Predictions of a model fitted to DFT for materials that may not exist:

formula	space group	system	theory	remark	result
Pmmn Ag3Sn(100) on Pmn21 Cu3AsS4(110)	-	-	ML-r2SCAN+rVV10 with HSE06 band edges	this method failed a lab check	Schottky barrier height for electrons 0.33 eV
Pd	-	dilute Mo impurity	ML-r2SCAN	-	heat of solution ΔH_sol from the pure element -0.71 eV
SrTh3RuS3	No. 221	-	ML-r2SCAN+rVV10	-	estimated electronic band gap 0.00 eV
amorphous 57ZnO–26.6In2O3–16.5ZrO2 (mol%)	-	-	ML-r2SCAN	a learned potential made the glass	total dielectric constant (electronic + ionic) 16.3
β-Al1.5Ga0.5O3/β-Ga2O3 on β-Ga2O3(001)	-	-	an ML model of a dielectric-dependent hybrid+SOC	this method failed a lab check	valence-band edge of the first layer above that of the second layer -0.26 eV
rhombohedral AgScO2(01-12)/h-YInO3(10-10) junction	-	-	ML-r2SCAN+rVV10 with HSE06 band edges	-	valence-band edge of the film above that of the substrate 0.96 eV
YIr deposited on AlGaSb2(001)	-	-	ML-r2SCAN	-	interfacial energy σ -0.12 J/m2
Ni(100)/HfSe2 monolayer junction	-	-	ML-r2SCAN+rVV10	-	unrelaxed W_sep 1.34 J/m2
GdSeBr	Pmmn	(011) surface, from the bulk band edges	ML-HSE06	-	valence band maximum below the vacuum level 6.98 eV
orthorhombic Zr3AlN(001)/tetragonal PdS(001)	-	-	ML-r2SCAN+rVV10 with HSE06 band edges	this method failed a lab check	Schottky barrier height for electrons -0.12 eV
CdF2	Fddd	-	ML-r2SCAN+rVV10	without LO-TO splitting	ω_max(Γ) 425 cm-1
La3P2F3	C2/m	-	ML-r2SCANh	without LO-TO splitting	ω_max(Γ) 370 cm-1
CoF3	No. 5	-	ML-r2SCAN+U	-	formation energy -2.08 eV atom⁻¹
ZrNi2Ga deposited on Si(001), with segregated Se	-	-	ML-r2SCAN	-	interfacial energy σ 0.14 J/m2
orthorhombic ScSi(001)/rhombohedral NaBiO3(0001)	-	-	ML-r2SCAN+rVV10 with HSE06 band edges	this method failed a lab check	Schottky barrier height for electrons -0.79 eV
Ga4Sn2C	I4/mmm	(001) surface	ML-RPBE	-	ΔE_O (RPBE) 0.42 eV
CuGeSi3P3	No. 160	-	ML-HSE06	-	estimated electronic band gap 0.47 eV
CoRhSi2	No. 123	-	ML-r2SCAN	-	shear modulus of elasticity 73 GPa
KAlGe	No. 194	(0001)-oriented surface	ML-r2SCAN	-	valence band maximum below the vacuum level 1.27 eV
a-Ga18Se34Te48	-	-	ML-r2SCAN with HSE06's shift	a learned potential made the glass; this method failed a lab check	estimated Tauc optical gap 0.72 eV
K2Cu(PdO3)2	Fdd2	-	ML-r2SCAN+rVV10	-	formation energy -0.99 eV atom⁻¹
Si–a-Ti0.8Si0.2O1.71N0.19 interface	-	-	ML-r2SCAN with hybrid band edges	a learned potential made the glass; this method failed a lab check	conduction-band edge of the insulator above that of the semiconductor 0.23 eV
ZrIr3 deposited on CdS(000-1)	-	-	ML-r2SCAN	-	interfacial energy σ 0.30 J/m2
Lu3BiTi4O14	R-3m	-	ML-r2SCAN	-	hole effective mass 1.89 m₀